Compound; Space group; Theory; K/G
Sn₇Ge₃; P3̄; ML-r²SCAN; 1.63
AgMnPS3; P4322; ML-r²SCAN; 2.91
CaLa₂Bi₅S₁₀; P3̄m1; ML-r²SCAN; 2.86
NbRuIr₂; P4/mmm; ML-r²SCAN; 1.67
NaCa₃IrO₆; R3̄c; ML-r²SCAN; 1.96
Mn₁₀Al₁₂FeGe; R3m; ML-r²SCAN; 1.43
CuMgZn₆; P1̄; ML-r²SCAN; 2.34
V₈In₁₄Co₂₁Pd₃; Amm2; ML-r²SCAN; 2.21
TiMgCu2Zn; I-4m2; ML-r²SCAN; 2.44
Y₄Mn₂Fe₅Si₄C₃; Cm; ML-r²SCAN; 1.49
Y6MnSb2; P-62m; ML-r2SCAN+rVV10; 1.58
Er₄Mn₃Fe₃Sn₅Ge₅; R3m; ML-r²SCAN; 1.65
Ba₂In₁₇; R3̄m; ML-r²SCAN; 4.41
La₂V₂CrSnO₁₁; C2/m; ML-r2SCAN+U; 2.44
Y₂Cu₃As₄; Cmcm; ML-r2SCAN+rVV10; 1.98
Sr₂₀HfPt₈O₃₈; Cm; ML-r²SCAN; 2.22
La2MgSnO6; P21/c; ML-r²SCAN; 1.95
YScTeO6; P-31c; ML-r2SCAN+U; 2.02
La10HfMg8Zr; Cmc21; ML-r²SCAN; 1.91
Sc₆ZnSb₂; P6̄2m; ML-r²SCAN; 1.66
CaY₂Au₃; P4/mmm; ML-r²SCAN; 2.61
Zr3PtGe2Al3; P-62m; ML-r²SCAN; 2.28
YO₂; P2₁/c; ML-r²SCAN; 2.20
LiMg₂AlTe₄; I4̄2m; ML-r2SCAN+rVV10; 2.72